Compound, Method, Remark, Work of separation [J/m²]
rhenium(0001)/indium oxide (110) (bixbyite structure), ML-r2SCAN+rVV10, this method failed a lab check, 2.16